Neural-network predictions for materials that may not exist.

We ran ML-r2SCAN meta-GGA on GaV4Te4S4 in F-43m and found that its crystal density is 5.1 g/cm^3.